None of the values below was calculated or measured; each is a machine-learned estimate of what the named method would yield. Some random noise has been added.

In ML-predicted HSE06, the pair stabilization energy (energy saved by combining two neutral defects into a neutral complex) associated with HfO2 (Pca21) with a single Bi atom replacing Hf sitting right next to interstitial Co is 1.42 eV.
Modelling a substitutional Ga atom in the interfacial region of Pd/Si(110) (remark: an idealized interface) with ML-predicted r2SCAN, one finds that the minimum segregation energy (interface minus semiconductor interior, at the most favourable site) is about -0.94 eV.
For Ta(110) on Ti-ended 211 MAX-type Ti2AlN(0001) with 9.2 atoms of S per square nanometre between them (remark: not checked against measurements), we find the ML-predicted r2SCAN interfacial work of separation (both surfaces relaxed, impurity retained by the one that binds it more strongly) to be 2.2 J/m².
According to ML-predicted r2SCAN+rVV10, the work of adhesion (energy per area to part the interface into relaxed surfaces, leaving the impurity where the energy is lower) for Ir(111) bonded to In2O3(0001) (corundum structure) with an amount of Mn equivalent to 0.15 ML in between (remark: this method failed a lab check: a work of adhesion's change between two substrates) equals 2.60 J/m2.
Modelling the V_O defect directly beside substitutional vanadium on the Y site in bixbyite Y2O3 with ML-predicted HSE06, one finds that the binding energy (drop in energy from two distant neutral defects to one neutral pair) is 1.2 eV.
For Ni occupying one Si site and one Cl atom in place of a host Si atom side by side in Si, we find the ML-predicted HSE06 binding energy (drop in energy from two distant neutral defects to one neutral pair) to be 2.16 eV.
The ML-predicted HSE06 value of the neutral-pair binding energy for an extra Li atom between lattice sites with the C interstitial as its nearest neighbour in monoclinic ZrO2 is about 2.09 eV.
Note on the Mo(110)/B-type pentoxide-type Nb2O5(111) interface after the addition of O at a coverage of 1/4 ML (remark: this method failed a lab check: a work of adhesion's change between two substrates): relaxed work of separation (impurity left on the energetically preferred surface) with ML-predicted r2SCAN+rVV10 is about 1.2 J/m2.
For Sb on a host lattice site in the interfacial region of Ti5Si3/Ge(110) (remark: an idealized interface), the ML-predicted r2SCAN energy of segregation (dopant at the optimal interface site minus dopant in the semiconductor) is -1.1 eV.
The pairwise binding energy for a complex of the Pd_i defect and O substituting for P at nearest-neighbour separation in GaP (remark: all defects neutral), according to ML-predicted HSE06, is 1.4 eV.
